Crystal, Theory, Remark, Electron barrier [eV]
NbGa₃ on AlAs(001), ML-r²SCAN with HSE06 band edges, this method failed a lab check, 0.76
ZrZn on diamond(111), ML-r²SCAN with HSE06 band edges, this method failed a lab check, 4.10
YS on Si(110), ML-r²SCAN with HSE06 band edges, this method failed a lab check, 0.73
MoP on 4H-SiC(0001), ML-r²SCAN with HSE06 band edges, this method failed a lab check, 0.89
RhGa on AlGaN₂(0001), ML-r²SCAN with HSE06 band edges, this method failed a lab check, 1.68
VSb₂ on Cd₂SeTe(110), ML-r²SCAN with HSE06 band edges, this method failed a lab check, 0.11
LaPt₂ on AlSb(110), ML-r²SCAN with HSE06 band edges, this method failed a lab check, 0.90
SrSi on InAlAs₂(110), ML-r²SCAN with HSE06 band edges, this method failed a lab check, 0.28